{"compound": "Gd2Ge2O5Se2", "space_group": "#139", "system": "(001) surface plane", "method": "ML-r2SCAN", "ionization energy [eV]": 6.4}
{"compound": "Pd2Si(10−11)–Tl(0001) interface", "method": "ML-r2SCAN+rVV10", "remark": "this method failed a lab check", "work of interfacial separation per unit area [J/m2]": 1.6}
{"compound": "Hf(0001)/CuSbS2(001) interface", "method": "ML-r2SCAN+rVV10 with HSE06 band edges", "remark": "this method failed a lab check", "ΦBn [eV]": 0.7}
{"compound": "LaOCl(001)–Sb(0001) interface", "method": "ML-r2SCAN+rVV10", "remark": "this method failed a lab check", "work of interfacial separation per unit area [J/m2]": 0.2}
{"compound": "In4RaSe7", "space_group": "#15", "system": "(100) surface plane, from the bulk band edges", "method": "ML-HSE06", "ionization energy [eV]": 5.8}
{"compound": "HfO2/CoMn interface", "method": "ML-r2SCAN", "remark": "a learned potential made the glass; this method failed a lab check", "effective gate work function φm,eff [eV]": 4.2}
{"compound": "AuNaPbS2", "space_group": "#13", "system": "(010) surface plane", "method": "ML-r2SCAN", "E_surf [J/m2]": 0.3}
{"compound": "Ca5PdSm2", "space_group": "#11", "system": "(101) surface plane", "method": "ML-PBEsol", "work function Φ [eV]": 2.9}
{"compound": "Cl7Ge2I2Na2", "space_group": "#35", "method": "ML-r2SCAN+rVV10", "electron effective mass m* [m₀]": 1.7}
{"compound": "HfO2/MoAu interface", "method": "ML-r2SCAN", "remark": "a learned potential made the glass", "work of separation with slabs frozen at the interface geometry [J/m2]": 1.2}
{"compound": "stack of two FeTe monolayers", "method": "ML-r2SCAN+rVV10", "remark": "this method failed a lab check", "separation work [J/m2]": 0.32}
{"compound": "O6S2Sn", "space_group": "#14", "method": "ML-r2SCAN", "clamped-ion dielectric permittivity ε(∞)": 3.1}
{"compound": "a-NiYB (atomic ratio Ni:Y:B = 83:7:10)", "method": "ML-r2SCAN", "remark": "a learned potential made the glass", "energy of formation from the elements [eV atom⁻¹]": -0.1}
{"compound": "Mg5InGa2", "space_group": "I4/mcm", "system": "(112) surface", "method": "ML-r2SCAN", "E_surf [J/m2]": 0.7}
{"compound": "LaAlO3/AgTaO3 heterojunction on LSAT(001)", "method": "an ML model of a dielectric-dependent hybrid + spin-orbit coupling", "remark": "this method failed a lab check", "Ev(LaAlO3) - Ev(AgTaO3) [eV]": -0.7}
{"compound": "Hf4BRu5", "space_group": "P4/mmm", "system": "(215) surface", "method": "ML-r2SCAN", "work function Φ [eV]": 3.9}
{"compound": "AlN(11-20)/NaYS2(10-14) heterostructure", "method": "ML-r2SCAN+rVV10 with HSE06 band edges", "Ev(AlN) - Ev(NaYS2) [eV]": -0.4}
{"compound": "CaMnP2Zn", "space_group": "#156", "method": "ML-r2SCAN", "electron effective mass m* [m₀]": 0.8}
{"compound": "Ca2CrN3", "space_group": "#2", "system": "neutral Ca-site vacancy, at the Ca-rich extreme", "method": "ML-r2SCAN", "defect formation energy [eV]": 4.1}
{"compound": "Au3GaMg2", "space_group": "#65", "system": "(001) surface plane", "method": "ML-r2SCAN", "work function Φ [eV]": 4.4}
{"compound": "Sr0.5Ca0.5SnO3/KTa0.75Nb0.25O3 heterojunction on KTaO3(001)", "method": "an ML model of a dielectric-dependent hybrid + spin-orbit coupling", "remark": "this method failed a lab check", "Ev(Sr0.5Ca0.5SnO3) - Ev(KTa0.75Nb0.25O3) [eV]": -0.5}
{"compound": "As2SiZn", "space_group": "#122", "system": "antisite Si on the Zn sublattice, under the most favorable growth conditions for the defect", "method": "ML-r2SCAN with HSE06 band edges", "remark": "further charges may be stable", "ΔHf (EF = E_VBM + Eg/2) [eV]": 1.7}
{"compound": "stack of two NbCoTe4 monolayers", "method": "ML-r2SCAN+rVV10", "remark": "this method failed a lab check", "separation work [J/m2]": 0.36}
{"compound": "Cs2O3Th", "space_group": "#63", "system": "(010) surface plane", "method": "an ML model of the study of adsorption in HSE06+D4 (starting from r2SCAN's structures)", "oxygen adsorption energy E_ads at the HSE06-D4 level [eV]": 2.5}